Crystal & Space group & System & Theory & Remark & Result \\
\hline
(114) YMg$_5$Sn$_2$ surface & Immm, orthorhombic & - & ML-r²SCAN & - & surface formation energy 0.7 J/m² \\
a-Y$_{73}$Ni$_{19}$Pb$_8$ & - & - & ML-r²SCAN & a learned potential made the glass & density 5.5 g cm⁻³ \\
Ca$_2$HfO$_4$ & Pbam, orthorhombic & $\mathrm{In_{Hf}}$ defect & an ML model of the study of a defect (r²SCAN, against HSE06's band edges) & further charges may be stable & defect formation energy (DFE) with E$_F$ at the center of the band gap, under defect-favoring growth conditions -0.3 eV \\
AgPbP$_3$O$_9$ & C2/m, monoclinic & - & ML-r²SCAN & - & E$_{form}$ -2.0 eV/atom \\
LaIr5 on InAs(001) & - & - & ML-r²SCAN with HSE06 band edges & this method failed a lab check & electron barrier height -0.5 eV \\
K$_3$Zn$_2$F$_7$ & I4/mmm, tetragonal & $\mathrm{S_{F}}$ defect & ML-r²SCAN with HSE06 band edges & further charges may be stable & (0/+1) level relative to the valence band maximum 1.8 eV \\
(112) Pr$_3$IrTe$_4$ surface & I$\bar{4}$2d, tetragonal & - & ML-r²SCAN+rVV10 & - & surface formation energy 0.8 J/m² \\
(11$\bar{2}$3) Ba$_3$LaInSe$_6$ surface & R$\bar{3}$c, rhombohedral & - & ML-r²SCAN+rVV10 & - & surface formation energy 0.7 J/m² \\
W$_{14}$InBi & P$\bar{6}$m2, hexagonal & - & ML-r²SCAN & - & estimated band gap E$_g$ 0.0 eV \\
SrZn$_2$P$_2$ & P$\bar{3}$m1, trigonal & - & ML-HSE & - & electronic dielectric constant 9 \\
FeB(110) covered by Au(100) & - & - & ML-r²SCAN+rVV10 & this method failed a lab check & W$_{sep}$ 2.7 J/m² \\
(111) SrIrPb$_5$ surface & P4/mmm, tetragonal & - & ML-r²SCAN & - & vacuum work function 3.6 eV \\
Ca$_2$BiAlO$_6$ & P2$_1$/c, monoclinic & - & ML-r²SCAN+rVV10 & - & E$_{form}$ -2.6 eV/atom \\
InAs/In0.6875Ga0.3125P0.6875Sb0.3125 on GaSb(001) & - & - & ML-HSE06 with spin–orbit coupling & this method failed a lab check & conduction band step from InAs to In$_{0.6875}$Ga$_{0.3125}$P$_{0.6875}$Sb$_{0.3125}$ 0.5 eV \\
Ni$_5$Mn & Amm2, orthorhombic & - & ML-r²SCAN & - & E$_{form}$ -0.1 eV/atom \\
Cu$_3$As$_4$S$_3$Cl$_3$ & Pnma, orthorhombic & - & ML-r²SCAN+rVV10 & - & electron band mass 1.8 mₑ \\